Output of a DFT surrogate for materials that may not exist.

| crystal | space group | theory | remark | predicted band gap Eg [eV] |
|---|---|---|---|---|
| Rb4Ba9H4C4O16 | Cm, No. 8 | ML-HSE06 hybrid DFT | - | 4.5 |
| Pb15RuSe24 | P1 | ML-HSE06 hybrid DFT | - | 0.6 |
| Pr2O2(CN2) | P-3m1, No. 164 | ML-GW (G₀W₀@r²SCAN) | 4f levels left out | 5.7 |
| Ni6FeO7 | C2/c, No. 15 | ML-HSE06 hybrid DFT | - | 2.7 |
| AuInSe2 | P42/m | ML-HSE06 hybrid DFT | - | 2.9 |
| La6Pr4Pb5O25 | Pmn21, No. 31 | ML-GW (G₀W₀@r²SCAN) | 4f levels left out | 2.7 |
| V2Fe4CuAl | Cm | ML-HSE06 hybrid DFT | - | 0.0 |
| ZnBe2Se3 | P21 | ML-G0W0 with spin-orbit coupling | - | 4.4 |
| Na2Mn2MgZnTe4 | Pm, No. 6 | ML-DD-r²SCANH with spin-orbit coupling | - | 2.4 |
| TmHf2SiAgW2O14 | P-1, No. 2 | ML-HSE06 hybrid DFT | 4f levels left out | 3.8 |
| gadox | P-3m1, No. 164 | ML-G0W0 with spin-orbit coupling | - | 4.6 |
| BiGeTe3 | P21/m, No. 11 | ML-HSE06 hybrid DFT | - | 0.0 |
| SnSi2N4 | R-3m | ML-DD-RSH-CAM with spin-orbit coupling | - | 4.0 |
| LiCaRhF6 | P-31c, No. 163 | ML-HSE06 hybrid DFT | - | 4.7 |
| NiNb3F18 | P-3c1, No. 165 | ML-HSE06 hybrid DFT | - | 3.1 |
| Rb2NpUGe6Se15 | Fm-3m | ML-HSE06 with spin-orbit coupling | - | 1.3 |
| MgCd3S4 | Pm, No. 6 | ML-HSE06 hybrid DFT | - | 2.7 |
| Sc4NCl6 | Pbam | ML-HSE06 hybrid DFT | - | 0.0 |
| Ba9Ce6Np3GeN19 | I4/mmm, No. 139 | ML-HSE06 hybrid DFT | - | 0.1 |
| Li2CeCl6 | R-3, No. 148 | ML-HSE06 hybrid DFT | - | 3.2 |
| Mg2Cd9GeF24 | C2/m, No. 12 | ML-HSE06 hybrid DFT | - | 3.5 |
| K2MgSb2O7 | I4/mmm | ML-HSE06 hybrid DFT | - | 2.9 |
| YInSe2 | R-3m | ML-DD-r²SCANH with spin-orbit coupling | - | 1.3 |
| Rb2Ti2O5 | C2/m | ML-HSE06 hybrid DFT | - | 5.1 |